Estimated by a model fitted to DFT

formula	symmetry	system	theory	remark	result
diamond cubic Si	Fd-3m	Pt on Si's site next to interstitial Ni	estimated HSE06 hybrid DFT	-	binding energy (positive means attraction) for Pt_Si (q = +1) + Niᵢ (q = 0) → (Pt_Si–Niᵢ) (q = +1) 0.39 eV
monoclinic zirconium(IV) oxide	-	Kᵢ–Nᵢ pair	ML-HSE06 hybrid DFT	shallow levels aren't counted	ε(-/0) − Ev 3.4 eV
wurtzite GaN	P63mc	Lu on Ga's site next to a vacancy of N	ML-predicted HSE06 hybrid DFT	shallow levels aren't counted	ε(0/+) − Ev 2.66 eV
germanium	-	As_Ge–Ca_Ge pair	estimated HSE06 hybrid DFT	-	binding energy (positive means attraction) for As_Ge (q = +1) + Ca_Ge (q = -2) → (As_Ge–Ca_Ge) (q = -1) 1.12 eV
3C-carborundum	-	C_Si–In_Si pair	estimated HSE06 hybrid DFT	shallow levels aren't counted	ε(-/0) − Ev 0.62 eV
sapphire (aluminum(III) oxide)	-	B_Al–Zr_Al pair	ML-predicted HSE06 hybrid DFT	shallow levels aren't counted	ε(+/2+) − Ev 0.49 eV
orthorhombic hafnium(IV) oxide	#29	Ti_Hf–W_Hf pair	surrogate HSE06 hybrid DFT	shallow levels aren't counted	ε(+/2+) − Ev 3.1 eV
beta-Ga2O3	C2/m	W on Ga's site next to interstitial Cu	estimated HSE06 hybrid DFT	shallow levels aren't counted	ε(+/2+) − Ev 3.17 eV
alpha-quartz germanium(IV) oxide	#152	Na_Ge–Ti_Ge pair	ML-predicted HSE06 hybrid DFT	-	binding energy (positive means attraction) for Fermi energy at mid-gap 0.81 eV
α-quartz SiO2	P3221	B on Si's site next to Se on O's site	ML-HSE06 hybrid DFT	-	binding energy (positive means attraction) for B_Si (q = -1) + Se_O (q = 0) → (B_Si–Se_O) (q = -1) 0.63 eV
YOF	R-3m	Ca migration by the interstitial mechanism, rhombohedral, charge +2	ML-estimated HSE06 hybrid DFT	-	migration barrier 1.71 eV
h-boron nitride	-	Ca_B–In_B pair	estimated HSE06 hybrid DFT	shallow levels aren't counted	ε(+/2+) − Ev 0.06 eV